formula & symmetry & case & method & surface energy γ [J/m2] \\
\hline
yttrium disilicide & P4$_2$/mmc, #131 & (112) surface plane & ML-r2SCAN+rVV10 & 0.9 \\
Fe$_3$Au$_4$ & R3, #146 & (11$\bar{2}$6) surface plane & ML-r²SCAN & 1.3 \\
LiV$_2$CS$_2$ & P$\bar{3}$m1, #164 & (01$\bar{1}$2) surface plane & ML-r2SCAN+rVV10 & 0.8 \\
RbBa2I5 & P21/c & (12-1) surface & ML-r²SCAN & 0.2 \\
Sr$_3$Ga$_2$O$_6$ & P1, #1 & (101) surface plane & ML-r2SCAN+rVV10 & 1.1 \\
lead squarate & I4$_1$/amd, #141 & (100) surface plane & ML-r²SCAN & 0.2 \\
LiCoS$_2$ & P$\bar{3}$m1, #164 & (10$\bar{1}$2) surface plane & ML-r²SCAN & 0.7 \\
TlBa$_2$ & R3m, #160 & (01$\bar{1}$8) surface plane & ML-r2SCAN+rVV10 & 0.4 \\